# ML estimates for materials that may not exist

Task: estimate the ML-r²SCAN+rVV10 result for amorphous SnGeSbTe (atomic ratio Sn:Ge:Sb:Te = 22:40:5:33) (remark: a learned potential made the glass).
Answer: elastic modulus 37.4 GPa

Q: What does ML-r2SCAN meta-GGA give for NiTiCo glass (atomic ratio Ni:Ti:Co = 63:33:4) (remark: a learned potential made the glass; the modulus is about 15% above a fully relaxed glass's)?
A: The elastic modulus is 125 GPa.

Q: What does ML-r²SCAN+rVV10 give for amorphous Zr–Ta–Al–O–N (16.8 at.% Zr, 13 at.% Ta, 2.6 at.% Al, 62.9 at.% O and 4.7 at.% N) (remark: a learned potential made the glass)?
A: The elastic modulus is 125 GPa.

Q: What does ML-r²SCAN+rVV10 give for amorphous Ti–Ca–Ta–O–N (26.9 at.% Ti, 9.5 at.% Ca, 3.2 at.% Ta, 38.7 at.% O and 21.7 at.% N) (remark: a learned potential made the glass)?
A: The elastic modulus is 128 GPa.

Q: What does ML-r2SCAN meta-GGA give for TaYSc glass (atomic ratio Ta:Y:Sc = 69:17:14) (remark: a learned potential made the glass; the modulus is about 15% above a fully relaxed glass's)?
A: The elastic modulus is 83 GPa.

Q: What does ML-r²SCAN+rVV10 give for amorphous SiC:H (43 at.% Si, 33 at.% C and 24 at.% H, density 2.660 g/cm³) (remark: a learned potential made the glass)?
A: The elastic modulus is 225 GPa.

Task: estimate the ML-r²SCAN+rVV10 result for amorphous Sn47In23Al20Si10 oxide (remark: a learned potential made the glass).
Answer: elastic modulus 122 GPa

Q: What does ML-r²SCAN+rVV10 give for amorphous Ti₂₂Hf₁₁.₃O₆₆.₇ (remark: a learned potential made the glass)?
A: The elastic modulus is 132 GPa.

Q: What does ML-r²SCAN+rVV10 give for amorphous Zn74In18As8 oxide (remark: a learned potential made the glass)?
A: The elastic modulus is 92 GPa.

Task: estimate the ML-r2SCAN meta-GGA result for amorphous Nb66W15Zr19 (remark: a learned potential made the glass; the modulus is about 15% above a fully relaxed glass's).
Answer: elastic modulus 97 GPa

Q: What does ML-r²SCAN+rVV10 give for amorphous ZrCuC (atomic ratio Zr:Cu:C = 6:6:88, density 3.176 g/cm³) (remark: a learned potential made the glass)?
A: The elastic modulus is 588 GPa.

Q: What does ML-r²SCAN+rVV10 give for amorphous Sn₂₅.₇Ti₇.₇O₆₆.₇ (remark: a learned potential made the glass)?
A: The elastic modulus is 127 GPa.